Properties predicted by machine learning

ML-HSE06 on a learned potential's paths run on BeTe (space group F-43m), Te migration by the vacancy mechanism, charge: -2, path: the easiest finished: diffusion energy barrier = 2.37 eV
ML-DFT (r2SCAN) run on amorphous La62B38 oxide (remark: a learned potential made the glass) finished: εs = 18.2
ML-r2SCAN with HSE06's shift run on amorphous Ta0.73Hf0.2La0.07O2.33 (remark: a learned potential made the glass; this method failed a lab check) finished: predicted Tauc gap energy ET = 4.76 eV
ML-r2SCAN with HSE06 band edges run on MgLa on Ge(110) (remark: this method failed a lab check) finished: n-SBH = 0.64 eV
an ML model of a dielectric-dependent hybrid with spin–orbit coupling run on NaSbO3–BaGeO3 heterointerface, (001) orientation, at the in-plane lattice constant of KNb0.5Sb0.5O3 (remark: this method failed a lab check) finished: valence band offset ΔEv (positive if lower in the second layer) = -0.74 eV
ML-r2SCAN+rVV10 run on amorphous S0.37Se0.33Ge0.3 (remark: a learned potential made the glass) finished: density (d) = 3.32 g/cm^3
ML-DFT (r2SCAN) run on pyrochlore Ti2Dy2O7, (111) slab, from the bulk band edges (remark: 4f levels left out) finished: valence band maximum below the vacuum level = 6.63 eV
ML-r2SCAN+rVV10 run on Al3Sc(111) on V-ended V3Si(111) (A15 structure) (remark: this method failed a lab check) finished: interface separation energy = 3.17 J/m²